Rough figures, taken from calculations and perturbed at random

## monoclinic ZrO2, germanium substituting for zirconium paired with silicon on the zirconium site
approximate HSE06 results
binding energy evaluated at the host's own trapped hole's level: 0.16 eV

## Hf0.5Zr0.5O2 in hafnia's polar orthorhombic form, with Hf and Zr in alternate (001) planes, substitutional La on the Zr sublattice beside La substituting for Hf
approximate HSE06 results
remark: the host may rearrange around La_Hf–La_Zr(+2); the host may rearrange around La_Hf(+1); the host may rearrange around La_Zr(+1)
binding energy of the pair in charge state +2: 0.64 eV

## diamond cubic Si (Fd-3m), P on Si's site next to interstitial C
approximate HSE06 results
charge-neutral pair binding energy: 1.22 eV

## wurtzite AlN (P63mc), C at a N site beside C in place of one N atom
approximate HSE06 results
fixed-charge binding energy (q = +2): 2.16 eV

## monoclinic HfO2, complex of Al substituting for Hf and a Ba atom occupying a Hf site
approximate HSE06 results
remark: the host may rearrange around Al_Hf–Ba_Hf(0); the host may rearrange around Al_Hf(+1); the host may rearrange around Ba_Hf(+1); a lower state of Ba_Hf(+1) may be missing
binding energy evaluated at the host's own trapped hole's level: 1.21 eV

## SiO2, Br atom at an interstitial site in the +1 charge state, α-quartz
approximate r2SCAN results
kinetic barrier to long-range diffusion (along [0 0 1]): 0.2 eV

## 4H-SiC, Ga on Si's site next to P on Si's site
approximate HSE06 results
stabilization energy of the pair in Ga_Si(-1) + P_Si(+1) → Ga_Si–P_Si(0): 0.57 eV

## β-Ga2O3, Li_Ga-Ti_Ga pair
approximate HSE06 results
ε(+2/+1) referenced to the valence band edge: 0.65 eV

## α-Al2O3, nearest-neighbor pair of an O_i interstitial and Ga substituting for Al
approximate HSE06 results
binding energy of the complex formed via Ga_Al(0) + O_i(0) → Ga_Al–O_i(0): -0.39 eV

## sinoite (Si2N2O), nearest-neighbor pair of an Al_Si substitution and substitutional Al on the Si sublattice
approximate HSE06 results
transition level below conduction band (+1/0): 6.97 eV

## rutile SnO2, F_O-N_O pair
approximate HSE06 results
equilibrium binding energy at the conduction band's bottom: 0.97 eV

## zinc-blende GaSb, Si_Sb substitution paired with the antimony vacancy
approximate HSE06 results
remark: Si_Sb–v_Sb can rearrange into a lower defect; v_Sb can rearrange into a lower defect
binding energy (positive if they attract) (Si_Sb(-1) + v_Sb(+1) → Si_Sb–v_Sb(0)): -0.19 eV